| Compound | Space group | Method | Drude plasma frequency [eV] |
|---|---|---|---|
| V10Ga6N | P-31m | ML-r²SCAN | 1.89 |